Calculated results with some random noise added

With approximate r2SCAN, we obtain for Co-vacancy-assisted migration of Co-site Ag in fluorite-type CoSi$_{2}$ a migration barrier for 3D diffusion of 2.78 eV.

Calculations on Y-vacancy-assisted migration of Y-site Sn in rhombohedral YOF (charge state -2) with approximate HSE06 yield an energy barrier for migration within the (0 0 1) plane of 2.88 eV.

With approximate r2SCAN, we obtain for Ni migration by the vacancy mechanism in ZnS in F-43m (zinc-blende, on Zn's site, paired with a vacancy of Zn, charge -2, unpaired electrons: 2) a migration barrier for 3D diffusion of 1.26 eV.

With approximate r2SCAN, we obtain for Ga hopping between interstitial positions in corundum Al$_{2}$O$_{3}$ (charge state +3) a migration barrier for 3D diffusion of 2.95 eV.

Calculations on B hopping between interstitial positions in zinc-blende GaP (charge state -1) with approximate r2SCAN yield a migration barrier for 3D diffusion of 0.61 eV.

With approximate r2SCAN, we obtain for Ge hopping between interstitial positions in garnet Y$_{3}$Al$_{5}$O$_{12}$ (charge state +4) (remark: r2SCAN's barrier changed by -0.59 eV from the smaller supercell to the larger, so it may not be converged in the cell's size; In r2SCAN a form with the displaced host atom further from the guest, or the host further rearranged, lies up to 0.6 eV below the lowest compact form) a migration barrier for 3D diffusion of 1.67 eV.

With approximate r2SCAN, we obtain for P hopping between interstitial positions in polar orthorhombic HfO$_{2}$ (charge state -1) an E$_{m}$ along [1 0 0] of 0.87 eV.

With approximate r2SCAN, we obtain for Ga-vacancy-assisted migration of Ga-site Y in β-Ga$_{2}$O$_{3}$ (charge state -3) (remark: r2SCAN's barrier changed by +0.34 eV from the smaller supercell to the larger, so it may not be converged in the cell's size; In r2SCAN a form with the empty site further from the guest, or the host further rearranged, lies up to 0.2 eV below the lowest compact form) an E$_{m}$ along [0 1 0] of 2.01 eV.

With approximate r2SCAN, we obtain for Na hopping between interstitial positions in zinc-blende InP (charge state +1) a migration barrier for 3D diffusion of 1.13 eV.

With approximate HSE06, we obtain for Sb hopping between interstitial positions in bixbyite In$_{2}$O$_{3}$ (charge state +5) (remark: In r2SCAN a form with the displaced host atom further from the guest, or the host further rearranged, lies up to 1.4 eV below the lowest compact form) a migration barrier for 3D diffusion of 2.02 eV.

With approximate r2SCAN, we obtain for Si hopping between interstitial positions in cuprite Cu$_{2}$O (charge state 0) (remark: The search reached its limit of time before it had tried every likely hop, so a lower path is likelier than usual; The lowest form's or the saddle's largest moves, in the smaller cell and then in HSE06, add up to over 0.8 Å, so HSE06's value is less sure) a migration barrier for 3D diffusion of 2.69 eV.

Calculations on Al migration by the vacancy mechanism in Ti in P63/mmc (hcp, on Ti's site, paired with a vacancy of Ti) with approximate r2SCAN yield an energy barrier for migration within the (0 0 1) plane of 0.62 eV.

With approximate r2SCAN, we obtain for Ge hopping between interstitial positions in fluorite-type CaF$_{2}$ (charge state +2) (remark: r2SCAN's barrier changed by -0.34 eV from the smaller supercell to the larger, so it may not be converged in the cell's size) a migration barrier for 3D diffusion of 1.94 eV.

Calculations on Y-vacancy-assisted migration of Y-site Sc in bixbyite Y$_{2}$O$_{3}$ (charge state -3) with approximate r2SCAN yield a migration barrier for 3D diffusion of 2.69 eV.

Calculations on As migration by the interstitial mechanism in GaN in P63mc (wurtzite, charge +3) with approximate r2SCAN yield an energy barrier for migration within the (0 0 1) plane of 0.63 eV.

With approximate r2SCAN, we obtain for As hopping between interstitial positions in rutile SnO$_{2}$ (charge state +3) (remark: r2SCAN's barrier changed by -0.36 eV from the smaller supercell to the larger, so it may not be converged in the cell's size) a migration barrier for 3D diffusion of 1.85 eV.

Calculations on Zr hopping between interstitial positions in rock-salt MgO (charge state +4) with approximate HSE06 (remark: 1 of the search's elastic bands or relaxations gave no result, which could hide a lower path; r2SCAN's barrier changed by -0.43 eV from the smaller supercell to the larger, so it may not be converged in the cell's size) yield a migration barrier for 3D diffusion of 3.55 eV.

Calculations on O-vacancy-assisted migration of O-site C in rhombohedral LiTaO$_{3}$ (charge state 0) with approximate r2SCAN (remark: The lowest form's or the saddle's largest moves, in the smaller cell and then in HSE06, add up to over 0.8 Å, so HSE06's value is less sure) yield an energy barrier for migration within the (0 0 1) plane of 2.61 eV.

Calculations on Ga-vacancy-assisted migration of Ga-site Ca in zinc-blende GaSb (charge state -4) with approximate r2SCAN (remark: The guest and the vacancy have formal charges of one sign, so they may repel, and be kept together only by the definition) yield a migration barrier for 3D diffusion of 2.03 eV.

Calculations on Se-vacancy-assisted migration of Se-site N in zinc-blende ZnSe (charge state -1) with approximate HSE06 yield a migration barrier for 3D diffusion of 2.94 eV.

With approximate r2SCAN, we obtain for N hopping between interstitial positions in α-quartz SiO$_{2}$ (charge state -3) (remark: r2SCAN's barrier changed by +0.39 eV from the smaller supercell to the larger, so it may not be converged in the cell's size; In r2SCAN another form that isn't compact lies up to 0.2 eV below the one that the barrier counts from; The lowest form's or the saddle's largest moves, in the smaller cell and then in HSE06, add up to over 0.8 Å, so HSE06's value is less sure) a migration barrier for 3D diffusion of 1.92 eV.

Calculations on Ti-vacancy-assisted migration of Ti-site Pd in C54 TiSi$_{2}$ with approximate r2SCAN yield a migration barrier for 3D diffusion of 4.78 eV.

With approximate r2SCAN, we obtain for La migration by the interstitial mechanism in WS2 in P63/mmc (bulk 2H, charge +3) (remark: r2SCAN's barrier changed by -0.44 eV from the smaller supercell to the larger, so it may not be converged in the cell's size) an energy barrier for migration within the (0 0 1) plane of 2.07 eV.

Calculations on Au hopping between interstitial positions in ordered ferroelectric Hf$_{0.5}$Zr$_{0.5}$O$_{2}$ (charge state +3) with approximate r2SCAN (remark: r2SCAN's barrier changed by +0.33 eV from the smaller supercell to the larger, so it may not be converged in the cell's size) yield an E$_{m}$ along [1 0 0] of 1.77 eV.